Estimates, from a fitted model

For each compound: ML-estimated band gap [electron-volts]; ML-estimated formation enthalpy [eV/atom]; ML-estimated bulk modulus [GPa]
Ge2MnPrS6: 1.99 -1.1 53
CO1.6I0.4 (space group Pa-3): 4.51 -0.9 8.9
AgRbS4: 2.15 -0.47 19.0
Be0.24Mg0.76O: 7.89 -3.1 165
AgRbS2Zn: 2.89 -0.9 30.6
Ge4In2Ir4Y: 0.27 -0.57 159
LiN3Ti2: 1.29 -1.5 158
Ba2LuO12Pm4Sb: 4.35 -3.4 134